Machine-learning estimates, not calculations

compound; theory; remark; work of separation [J m⁻²]
P63/mcm Hf5Ge3(10-10) on P63/mmc Cd(0001); ML-r2SCAN+rVV10; -; 2.55
cubic BaNbO3(100)/cubic CsF(110); ML-r2SCAN+rVV10; this method failed a lab check: work of separation; 1.29
zircon-type CaCrO4(110)/double perovskite Ca3WO6(001); ML-r2SCAN+rVV10; -; 0.84
cubic ScPd3(111)/cubic YPd3(111); ML-r2SCAN+rVV10; -; 3.72
face-centered cubic Ag(100)/cubic Yb(111); ML-r2SCAN+rVV10; -; 2.1
Fd-3m LaMg2(100) on P42/mnm RuO2(110); ML-r2SCAN+rVV10; -; 4.17
hexagonal Mg(10-11)/cubic Rb2Te(111); ML-r2SCAN+rVV10; this method failed a lab check: work of separation; 0.28
cubic VN(100)/hexagonal WN(0001); ML-r2SCAN+rVV10; -; 3.73
P4/mbm V3B2(100) on Pm-3n Nb3Ge(111); ML-r2SCAN+rVV10; -; 4.95
Fm-3m Pd(100) on Pm-3m VRh3(110); ML-r2SCAN+rVV10; -; 4.94
orthorhombic RuSb2(010)/cubic InAs(110); ML-r2SCAN+rVV10; -; 1.21
Pnma PdSi(011) on P4/mbm Hf3Si2(100); ML-r2SCAN+rVV10; -; 3.36
tetragonal Ir3Si(101)/cubic HfW2(111); ML-r2SCAN+rVV10; -; 6.59
hexagonal CaP(10-10)/orthorhombic BaTiO3(010); ML-r2SCAN+rVV10; -; 1.29
cubic VN(100)/α-MoB(001); ML-r2SCAN+rVV10; -; 2.77
tetragonal ScPO4(110)/cubic SrTiO3(100); ML-r2SCAN+rVV10; -; 0.65
hexagonal Mg(0001)/hexagonal SrAg5(0001); ML-r2SCAN+rVV10; -; 1.75
monoclinic GaTe(20-1)/rhombohedral CaSnF6(01-12); ML-r2SCAN+rVV10; -; 0.19
orthorhombic TiSi(001)/tetragonal WSi2(001); ML-r2SCAN+rVV10; -; 3.12
orthorhombic CuTe(001)/CrB-type TaB(010); ML-r2SCAN+rVV10; -; 2.35
Pnma BeAl2O4(101) on Cmc21 Ge2ON2(110); ML-r2SCAN+rVV10; -; 2.39
Pm-3n Nb3Au(110) on Im-3m Mo(100); ML-r2SCAN+rVV10; -; 4.77
tetragonal NbTe4(100)/cubic HfC(100); ML-r2SCAN+rVV10; -; 0.8
B2 HoMg(110)/CsCl-type NdCd(110); ML-r2SCAN+rVV10; -; 2.18
marcasite-type CuSe2(010)/hexagonal Hf(0001); ML-r2SCAN+rVV10; -; 3.48
NaCl-type TbTe(100)/orthorhombic Ba3P4(110); ML-r2SCAN+rVV10; this method failed a lab check: work of separation; 0.73
Fd-3m YNi2(110) on C2/m Nb2Se(001); ML-r2SCAN+rVV10; -; 2.48
Cmcm TaB(010) on C2/m Hf2Te(001); ML-r2SCAN+rVV10; -; 2.6
Pm-3m TmIn3(111) on P63/mmc AuSn(0001); ML-r2SCAN+rVV10; -; 2
cubic TiPtSn(110)/orthorhombic Ta3N5(001); ML-r2SCAN+rVV10; -; 2.16
fcc Cu(100)/hexagonal Cd(0001); ML-r2SCAN+rVV10; -; 2.24
tetragonal V3B2(201)/cubic Pd3Sn(100); ML-r2SCAN+rVV10; -; 4.27